# Predictions of a model fitted to DFT for real and hypothetical materials (not calculations)

[ML-r2SCAN+U] triclinic ScZnFe2SbO8 (P-1, #2), 300 K: isotopically pure lattice thermal conductivity = 6.0 W/(m K)
[ML-r2SCAN+rVV10] monoclinic Sr2GaGeP (P2_1/m, #11), 300 K: isotopically pure lattice thermal conductivity = 2.65 W/(m K)